Ca10O24P6S (space group P-3) by ML-r2SCAN → αV/3 at 300 K 11.6 ppm/°C
P63/mmc La(0001) on Pnma Ca2SiO4(110), fit 2 by ML-r2SCAN+rVV10 (remark: this method failed a lab check) → work of separation 1.08 J m⁻²
AgF6Te (space group P1) by ML-r2SCAN → estimated band gap Eg 0.45 eV
Pt3Si/H-terminated diamond (111) Schottky contact by ML-r2SCAN with HSE06 band edges (remark: this method failed a lab check) → n-type Schottky barrier 4.80 eV
GeSe (100)/monoclinic Ga2O3 (100) by ML-r2SCAN+rVV10 with HSE06 band edges → VBO (film − the substrate) 2.93 eV
SrMoO4 (001) covered by La (001) by ML-r2SCAN+rVV10 with HSE06 band edges → n-type Schottky barrier 0.50 eV
orthorhombic CaO3Sn, point defect Sb_Sn, optimal growth conditions for forming the defect by ML-r2SCAN with HSE06 band edges (remark: further charges may be stable) → defect formation energy at mid-gap -1.22 eV
F2Mg (space group Pbca), point defect V_F, optimal growth conditions for forming the defect by ML-r2SCAN+rVV10 with HSE06 band edges (remark: further charges may be stable) → defect formation energy at mid-gap -0.99 eV
BaCoNaO3 (space group C2/c) by ML-r2SCAN+U → hole effective mass 5.7 m_0
Cd2O6RuY (space group P-3m1), (0001) facet, from the bulk band edges by ML-HSE06 → VBM depth below vacuum 6.66 eV
AcO (space group Fm-3m) by ML-r2SCAN → bulk modulus K 114 GPa
melt-quenched amorphous Fe59H41 (mass density 1.827 g cm⁻³) by ML-r2SCAN+rVV10 (remark: a learned potential made the glass) → formation energy E_f 0.13 eV/atom
NaScTe2 (space group P-3m1) by ML-r2SCAN+rVV10 → formation energy per atom -1.40 eV/atom
BiCuO2 (space group R-3m), temperature: 300 by ML-r2SCAN → r2SCAN-BTE orientationally averaged lattice thermal conductivity at 300 K in the isotopically pure limit 6.5 W m⁻¹ K⁻¹
alumotantite (AlO4Ta), point defect Co_Ta by ML-HSE06 (remark: further charges may be stable) → charge-state transition level (+/0) referenced to the VBM 0.53 eV
Ca7CuW8O32 (space group P-4) by ML-HSE06 → high-frequency dielectric constant 3.64
As4Fe2MnSi (space group P3m1) by ML-r2SCAN → formation energy per atom -0.13 eV/atom
C5H5BO4 (space group P21/c) by ML-HSE06 → ε(0) 3.89
Cd2O6RhTa (space group I4/m), point defect V_Rh, optimal growth conditions for forming the defect by ML-r2SCAN with HSE06 band edges (remark: further charges may be stable) → defect formation energy at mid-gap 1.35 eV
RhPdMgGa (space group Pmmm) by ML-r2SCAN → bulk modulus K 154 GPa
a-B15Co37Fe38Ga10 by ML-r2SCAN (remark: a learned potential made the glass) → density 7.93 g/cc
Ca4CuAsS3 (space group P63/mmc), (10-11) surface by an ML model of the study of adsorption in HSE06+D4 (starting from r2SCAN+rVV10's structures) → adsorption energy ΔE_S calculated with HSE06+D4 -1.34 eV
YSi (111) covered by Pb (001) by ML-r2SCAN+rVV10 (remark: this method failed a lab check) → work of separation 1.12 J m⁻²
Mn5Pt3 (space group Cmmm) by ML-r2SCAN → formation energy per atom -0.62 eV/atom
InSc3Se6 (space group C2/c) by ML-r2SCAN+rVV10 → r2SCAN-BTE orientationally averaged lattice thermal conductivity at 300 K in the isotopically pure limit 1.65 W m⁻¹ K⁻¹
Rb2TeCl6 (100)/trigonal La2O3 (0001) by ML-r2SCAN+rVV10 with HSE06 band edges → VBO (film − the substrate) -0.16 eV
Ca5Sb6Sn2 (space group Pbam), point defect V_Sn by ML-r2SCAN+rVV10 with HSE06 band edges (remark: further charges may be stable) → charge-state transition level (+/0) referenced to the VBM 0.11 eV
B-terminated MgB2 (0001) covered by Ag (001) by ML-r2SCAN+rVV10 (remark: this method failed a lab check) → work of separation 2.72 J m⁻²
LiO12Pb8Rb7 (space group P1) by ML-r2SCAN → ε(0) 10.8
Pt4Ta11 (space group P42/mnm) by ML-r2SCAN → intraband plasma frequency 2.15 eV
Mo2C (101) covered by Li (110) by ML-r2SCAN+rVV10 (remark: this method failed a lab check) → work of separation 2.43 J m⁻²
O5SbY2 (space group C2) by ML-r2SCAN → high-frequency dielectric constant 4.23